| formula | symmetry | case | method | remark | result |
|---|---|---|---|---|---|
| AlNiCa | P-62m, No. 189 | - | ML-r2SCAN | - | ω_p 4.13 eV |
| Cd₂MgO₃ | Cc, No. 9 | temperature: 300 | ML-r2SCAN | - | isotopically pure average lattice thermal conductivity at room temperature (r2SCAN, BTE) 8.6 W m-1 K-1 |
| a-Nb₀.₅₆Ti₀.₂₄Hf₀.₂O₂.₂₈ | - | - | ML-r2SCAN+rVV10 | a learned potential made the glass | Young's modulus E 92 GPa |
| In0.4375Ga0.5625As0.375Sb0.625/Al0.125Ga0.875As on In0.125Ga0.875As(001) | - | - | ML-HSE06+SOC | this method failed a lab check | barrier height for electrons going from the first layer to the second layer 0.06 eV |
| Li in Al at 500 K | - | - | ML-r2SCAN | - | intergranular segregation free energy -0.22 eV |
| iridium (Ir) | Fm-3m, No. 225 | dilute Cr impurity | ML-r2SCAN | - | solution energy relative to the elemental solute -0.88 eV |
| amorphous zirconium yttrium oxynitride (Zr₀.₇₂Y₀.₂₈O₁.₂₆₂N₀.₃₉₉) | - | - | ML-r2SCAN+rVV10 | a learned potential made the glass | formation energy per atom -3.20 eV atom⁻¹ |
| Li6H14O4N4S | C2/c | - | ML-r2SCAN+rVV10 | - | G 12.1 GPa |